Surrogate-model predictions

formula & space group & system & functional & result \\
\hline
rutile SnO2 & - & substitutional Nb on the Sn sublattice paired with a Si atom occupying a Sn site & ML-estimated HSE06 & complex binding energy for total charge +2 -0.03 eV \\
monoclinic HfO2 & - & As at a site normally held by O and the O interstitial side by side & surrogate HSE06 & binding energy of the neutral pair 2.71 eV \\
β-Ga2O3 & - & complex of an As_O substitution and Ge replacing a Ga atom & ML-HSE06 & fixed-charge binding energy (q = +2) -0.28 eV \\
bixbyite In2O3 & - & Mo on In's site next to Sr on In's site & ML-HSE06 & binding energy when E_F lies at the conduction band's bottom 0.66 eV \\
wurtzite ZnO & - & Ag in place of one Zn atom next to a missing Zn atom & ML-HSE06 & Fermi-level-dependent binding energy at the valence band's top 0.58 eV \\
rutile TiO2 & - & B on Ti's site next to N on O's site & ML-estimated HSE06 & binding energy at E_F = the host's own trapped hole's level 1.63 eV \\
wurtzite GaN & - & substitutional F on the N site immediately neighbouring I at a site normally held by N & estimated HSE06 & charge-conserving binding energy for F_N(+2) + I_N(+2) → F_N–I_N(+4) -1.29 eV \\
diamond & - & Si-on-C substitution directly beside interstitial Cu & estimated HSE06 & binding energy of the -1 complex 0.58 eV \\
4H-SiC & - & N substituting for C paired with a Li interstitial & ML-estimated HSE06 & reaction energy gain for N_C(+1) + Li_i(-1) → N_C–Li_i(0) 1.18 eV \\
wurtzite AlN & P63mc & In on Al's site next to a vacancy of N & estimated HSE06 & E_B (neutral) 1.17 eV \\
InGaZnO4 & P2/m & F on O's site next to Si on In's site, an ordered alloy & estimated HSE06 & Fermi-level-dependent binding energy at the conduction band's bottom 0.01 eV \\
bulk 2H-MoS2 & - & Zr_Mo-O_i pair & estimated HSE06 & pair binding energy (Zr_Mo(-2) + O_i(0) → Zr_Mo–O_i(-2)) 0.11 eV \\
diamond cubic Si & - & first-neighbour pair formed by one Cu atom in an interstitial position and a single Ni interstitial & surrogate HSE06 & charge-neutral pair binding energy 0.18 eV \\
bulk hexagonal BN & - & O interstitial as a nearest neighbour of Cl on the N sublattice & ML-estimated HSE06 & binding energy for Cl_N(+2) + O_i(0) → Cl_N–O_i(+2) 1.17 eV \\
α-quartz SiO2 & - & K interstitial in the first coordination shell of substitutional Na on the Si site & ML-HSE06 & binding energy for Na_Si(-1) + K_i(+1) → Na_Si–K_i(0) 2.65 eV \\
α-Al2O3 & R-3c & Ga_O-P_Al pair & surrogate HSE06 & energy released by the reaction Ga_O(0) + P_Al(+2) → Ga_O–P_Al(+2) 1.74 eV \\